Within ML-DFT (r2SCAN), the (101̄2) surface of ZrMo₃C₄ in No. 164 is found to have a γ_surf of 2.6 J/m².
Within ML-r²SCAN+rVV10, the Rh(110)–1L-PtSe₂ interface is found to have an unrelaxed work of separation W_sep of 2.0 J/m².
2L-YSe₃ was studied in ML-r²SCAN+rVV10 (remark: this method failed a lab check), where its reversible work of separation per unit interface area equals 0.37 J/m².
K2Ca7Ni2Sb6Rh4 in P63/mcm was studied in ML-DFT (r2SCAN), where its resistivity ρ at 300 K equals 61 μΩ-cm.